Surrogate-model predictions

- Pb (111) on top of CaO (110): ML-estimated r2SCAN+rVV10 (remark: this method failed a lab check: a work of adhesion's change between two substrates) separation work 0.9 J/m2